# Learned estimates of DFT results for possibly hypothetical materials (not first-principles results)

[ML-hybrid DFT (HSE06)] orthorhombic HfZr2Ni4Sb4 (space group C222_1), Zr on the Ni site (remark: further charges may be stable): (1+/0) donor level below the conduction band = 0.2 eV
[ML-r2SCAN with HSE06 band edges] monoclinic Nb2V14Zn6O35 (space group C2/c), O-site vacancy (remark: further charges may be stable): (1+/0) donor level below the conduction band = 0.7 eV
[ML-r2SCAN with HSE06 band edges] hexagonal Ca5V3O12Br (space group P6_3/m), La substituting for Ca (remark: further charges may be stable): (1+/0) donor level below the conduction band = 0.9 eV
[ML-hybrid DFT (HSE06)] monoclinic Bi2SeS2 (space group C2/m), F substituting for S (remark: further charges may be stable): (1+/0) donor level below the conduction band = 0.0 eV
[ML-r2SCAN with HSE06 band edges] CuGaO2 (space group I-43m), Cl on O's site (remark: further charges may be stable): (1+/0) donor level below the conduction band = 0.2 eV
[ML-hybrid DFT (HSE06)] Ga2Mo3O12 (space group Pbcn), Mo on Ga's site (remark: further charges may be stable): (1+/0) donor level below the conduction band = 2.1 eV
[ML-r2SCAN with HSE06 band edges] monoclinic Rb5BiMo4O16 (space group C2/c), H interstitial (remark: further charges may be stable): (1+/0) donor level below the conduction band = 1.4 eV
[ML-hybrid DFT (HSE06)] cubic ordered Zn0.25Cd0.75S (space group P-43m), S on the Zn site (remark: further charges may be stable): (1+/0) donor level below the conduction band = 1.6 eV
[ML-r2SCAN+rVV10 with HSE06 band edges] K3AlAs2 (space group P-1), Co on Al's site (remark: further charges may be stable): (1+/0) donor level below the conduction band = 0.9 eV
[ML-hybrid DFT (HSE06)] KLaS2 (space group R-3m), interstitial La (remark: further charges may be stable): (1+/0) donor level below the conduction band = 0.2 eV
[ML-r2SCAN with HSE06 band edges] monoclinic MgNi3O4 (space group Cm), F substituting for O (remark: further charges may be stable): (1+/0) donor level below the conduction band = 0.7 eV
[ML-r2SCAN with HSE06 band edges] tetragonal Sr2ScTaO6 (space group I4/m), W substituting for Ta (remark: further charges may be stable): (1+/0) donor level below the conduction band = 1.3 eV
[ML-hybrid DFT (HSE06)] monoclinic barium disilicate (space group C2/c), As substituting for Si (remark: further charges may be stable): (1+/0) donor level below the conduction band = 2.8 eV
[ML-r2SCAN with HSE06 band edges] cubic sodium sulfide (space group Fm-3m), Ag substituting for Na (remark: further charges may be stable): (1+/0) donor level below the conduction band = 2.8 eV
[ML-r2SCAN with HSE06 band edges] triclinic aluminum vanadate (space group P-1), F substituting for O (remark: further charges may be stable): (1+/0) donor level below the conduction band = 2.1 eV
[ML-r2SCAN+rVV10 with HSE06 band edges] cubic La3Au3Bi4 (space group I-43d), Zr substituting for La (remark: further charges may be stable): (1+/0) donor level below the conduction band = 0.0 eV
[ML-r2SCAN with HSE06 band edges] Sr2Zn2As3 (space group C2/m), Ge on As's site (remark: further charges may be stable): (1+/0) donor level below the conduction band = 0.6 eV
[ML-r2SCAN+rVV10 with HSE06 band edges] CTe (space group R3m), B on C's site (remark: further charges may be stable): (1+/0) donor level below the conduction band = 1.4 eV
[ML-DD-RSH-CAM] K2LiGa3F12 (space group R-3m), F vacancy (remark: further charges may be stable): (1+/0) donor level below the conduction band = 2.8 eV
[ML-r2SCAN with HSE06 band edges] cubic cuprous oxide (space group Pn-3m), N substituting for O (remark: further charges may be stable): (1+/0) donor level below the conduction band = 2.0 eV
[ML-r2SCAN with HSE06 band edges] tetragonal ordered BeSn0.5Ge0.5As2 (space group I-4), Sb substituting for Ge (remark: further charges may be stable): (1+/0) donor level below the conduction band = 0.1 eV
[ML-r2SCAN with HSE06 band edges] Si2OP2 (space group Cmc21), P on O's site (remark: further charges may be stable): (1+/0) donor level below the conduction band = 2.6 eV
[ML-r2SCAN with HSE06 band edges] monoclinic Bi16Zr7SnO40 (space group Cm), Sn-site vacancy (remark: further charges may be stable): (1+/0) donor level below the conduction band = 2.6 eV
[ML-r2SCAN with HSE06 band edges] tetragonal Ca4AsPO (space group I4mm), interstitial O (remark: further charges may be stable): (1+/0) donor level below the conduction band = 2.1 eV
[ML-hybrid DFT (HSE06)] orthorhombic CaMg3GeN4 (space group Imm2), S substituting for N (remark: further charges may be stable): (1+/0) donor level below the conduction band = 0.1 eV
[ML-hybrid DFT (HSE06)] monoclinic CuZnAlTe3 (space group Cm), Zn on the Cu site (remark: further charges may be stable): (1+/0) donor level below the conduction band = 0.1 eV
[ML-hybrid DFT (HSE06)] tetragonal Mg3Sb2As4 (space group I4_122), interstitial Sb (remark: further charges may be stable): (1+/0) donor level below the conduction band = 0.3 eV
[ML-r2SCAN with HSE06 band edges] perovskite GdRhO3, Zn interstitial (remark: further charges may be stable): (1+/0) donor level below the conduction band = 0.8 eV
[ML-r2SCAN+rVV10 with HSE06 band edges] orthorhombic Cd3TeSe2 (space group Fdd2), interstitial Te (remark: further charges may be stable): (1+/0) donor level below the conduction band = 1.0 eV
[ML-hybrid DFT (HSE06)] TlInSe2 (space group I-42d), In vacancy (remark: further charges may be stable): (1+/0) donor level below the conduction band = 1.2 eV
[ML-r2SCAN+rVV10 with HSE06 band edges] rhombohedral BeInAsSe (space group R3m), Al substituting for Be (remark: further charges may be stable): (1+/0) donor level below the conduction band = 0.0 eV
[ML-r2SCAN with HSE06 band edges] trigonal ordered Ge0.5Si0.5O2 (space group P3_121), C substituting for O (remark: further charges may be stable): (1+/0) donor level below the conduction band = 3.7 eV